Ba3GeI2 (C2/m) was studied in ML-r²SCAN+rVV10, where its E_form equals -1.42 eV/atom.
Within ML-HSE06, Gd2Si2O7 (gadolinium pyrosilicate) (P2_1/c) is found to have an optical permittivity ε_opt of 3.11.
A (201) slab of La3BeCN2 (P4/mmm) was studied in an ML model of the study of adsorption in HSE06 (starting from r²SCAN's structures), where its ΔE_Cl* (HSE06) equals -2.86 eV.
Within ML-r²SCAN+rVV10 with HSE06 band edges, an antiperovskite K3OI(100)/cubic Ge(100) junction is found to have a valence-band edge of K3OI above that of Ge of -2.04 eV.